# Predictions of a model fitted to DFT for materials that may not exist (not simulated directly)

Calculations on non-crystalline Ge$_{51}$Si$_{12}$Sb$_4$Te$_{33}$ (at.%) with ML-r2SCAN+rVV10 (remark: a learned potential made the glass) yield a mean coordination number of 3.
Calculations on non-crystalline N$_{80}$Al$_{10}$Ni$_{10}$ with ML-r2SCAN meta-GGA (remark: a learned potential made the glass) yield a mean coordination number of 5.
With ML-r2SCAN+rVV10, we obtain for non-crystalline Al$_{59}$N$_{13}$H$_{28}$ (at.%, 2.283 g/cc) (remark: a learned potential made the glass; the potential biases the coordination) a mean coordination number of 5.
Calculations on non-crystalline As$_9$Sb$_{57}$Te$_{34}$ (at.%) with ML-r2SCAN+rVV10 (remark: a learned potential made the glass) yield a mean coordination number of 3.